# Machine-learning estimates

Crystal & Symmetry & System & Theory & Remark & Trap level E_t − E_v (+/0) [eV] \\
\hline
PtSeS & F-43m & S-on-Pt antisite defect (S_Pt) & ML-hybrid DFT (HSE06) & further charges may be stable & 0.54 \\
Mn7HfB6O18 & R-3 & Br substitutional on O (Br_O) & ML-hybrid DFT (HSE06) & further charges may be stable & 3.74 \\